Surrogate-model predictions

estimated r2SCAN+rVV10 gives P63/mmc Ti2AlN(0001) on Pmmn Cu3Sn(100) a work of separation per unit area of 3.88 J/m2.